Learned estimates of DFT results for possibly hypothetical materials:

According to ML-DFT (r2SCAN), BaAg₂Zn₃ intermetallic (Cmcm) has a shear modulus of 20.1 GPa.
At the ML-DFT (r2SCAN) level, ErCo₆Ga₆ intermetallic (Immm) shows a bulk modulus of 141 GPa.
According to ML-r²SCAN+D3, amorphous Ge34Sb7Se59 (remark: a learned potential made the glass) has a formation energy of -0.17 eV/atom.
At the ML-r²SCAN with HSE06's shift level, a-Al₀.₅₆Bi₀.₄₄Ox (remark: a learned potential made the glass; this method failed a lab check) shows an estimated Tauc gap of 3.70 eV.
At the ML-r²SCAN with HSE06 band edges level, the point defect F_Se in gallium iridium selenide GaIrSe (P2₁) (growth conditions most conducive to defect formation) (remark: further charges may be stable) shows a formation energy with Fermi level in mid gap of 2.17 eV.
At the ML-hybrid DFT (HSE06) level, the point defect S_B in AlBSSe (Cc) (remark: further charges may be stable) shows a transition level above valence band (0/-1) of 1.03 eV.
According to ML-r²SCAN+rVV10 with HSE06 band edges, single-layer SnS/VN(100) (remark: this method failed a lab check) has an electron barrier of 0.60 eV.
According to ML-r²SCAN+U, Ni₃O₁₆P₄V (Pm) (remark: without LO-TO splitting) has a highest zone-center phonon of 1171 cm-1.
According to ML-r²SCAN+rVV10, single-layer MoSSe (Se side down)/Sb(0001) has a unrelaxed work of separation of 0.24 J/m².
At the ML-r²SCAN+rVV10 level, the AgMg(110)–MgB-terminated MgB₂(101̄4) (aluminium diboride structure) interface (remark: this method failed a lab check) shows a work of separation of 1.78 J/m².
According to ML-r²SCAN+D3, a-Ga₀.₅₆As₀.₄₄ (remark: a learned potential made the glass) has an estimated gap without tail states of 1.66 eV.
At the ML-DFT (r2SCAN) level, W₃Tc on Al₂O₃ (remark: a learned potential made the glass; this method failed a lab check) shows an effective work function of 4.10 eV.